Machine-learning estimates, not calculations

estimated r2SCAN+rVV10 gives P6/mmm AlB2(10-11) on P-4m2 CdZnTe2(112) [zincblende (110)] (remark: this method failed a lab check: work of separation) a W_sep of 0.56 J/m2. estimated r2SCAN+rVV10 gives BaNb4O6(001) on top of tetragonal BaTiO3(100) (remark: this method failed a lab check: work of separation) a W_sep of 2.95 J/m2. estimated r2SCAN+rVV10 predicts that TaN(10-10) (P-6m2) on top of BaPbO3(121) (remark: this method failed a lab check: work of separation) has a W_sep of 2.23 J/m2. estimated r2SCAN+rVV10 predicts that Hf5Ge3(0001) on top of ZrPtGe(001) has a W_sep of 3.92 J/m2. estimated r2SCAN+rVV10 gives Fm-3m Na2O(111) on Pnma SrCaGe(100) a W_sep of 0.77 J/m2. estimated r2SCAN+rVV10 gives Sc3InN(100) on top of HfH2(112) a W_sep of 2.74 J/m2. estimated r2SCAN+rVV10 gives P63/mcm Hf5Si3(0001) on Pm-3m AuZn(111) a W_sep of 3.92 J/m2. estimated r2SCAN+rVV10 gives Ni3Sn4(001) on top of ZrW2(100) a W_sep of 3.47 J/m2. estimated r2SCAN+rVV10 predicts that P63/mmc Ru(0001) on I4/mmm Sr4P2O(001) (remark: this method failed a lab check: work of separation) has a W_sep of 1.64 J/m2. estimated r2SCAN+rVV10 gives a film of Cd(0001) on CoSi(001) (FeSi type) (remark: this method has passed no lab check, and failed one on pairs that react) a W_sep of 1.7 J/m2. estimated r2SCAN+rVV10 predicts that Ta2C(0001) on top of TaB2(10-11) has a W_sep of 4.89 J/m2. estimated r2SCAN+rVV10 gives YZn(110) on top of Li2CN2(101) (remark: this method failed a lab check: work of separation) a W_sep of 0.83 J/m2. estimated r2SCAN+rVV10 gives Cu(110) on top of Th2N2Te(103) (remark: this method failed a lab check: work of separation) a W_sep of 1.56 J/m2. estimated r2SCAN+rVV10 gives Pnma ZrGe(010) on Pmmn CuTe(001) a W_sep of 1 J/m2. estimated r2SCAN+rVV10 predicts that TaAs(101) on top of MnPd(110) has a W_sep of 3.24 J/m2. estimated r2SCAN+rVV10 predicts that Cu(110) on top of LiZnP(110) (remark: this method failed a lab check: work of separation) has a W_sep of 1.71 J/m2. estimated r2SCAN+rVV10 predicts that C2/m Hf2Te(100) on Fm-3m Ir(100) has a W_sep of 4.09 J/m2. estimated r2SCAN+rVV10 predicts that KMgF3(100) on top of Cu2ZnSnSe4(100) has a W_sep of 0.22 J/m2. estimated r2SCAN+rVV10 gives P63/mmc MoSe2(0001) on Cmc21 Ag2GeS3(010) a W_sep of 0.32 J/m2. estimated r2SCAN+rVV10 gives TiAl(001) on top of Y5Ge3(0001) a W_sep of 2.95 J/m2. estimated r2SCAN+rVV10 predicts that MnPt(110) on top of Hf2Te(001) has a W_sep of 2.14 J/m2. estimated r2SCAN+rVV10 gives I4/mmm WSi2(110) on Pm-3m YbIn(111) a W_sep of 2.45 J/m2. estimated r2SCAN+rVV10 gives a film of RuAl(110) on Sr-terminated SrZrO3(010) (orthorhombic perovskite type) (remark: this method failed a lab check: a work of adhesion's change between two substrates) a W_sep of 0.99 J/m2. estimated r2SCAN+rVV10 predicts that LaMg(110) on top of Hf3Te2(001) has a W_sep of 1.12 J/m2.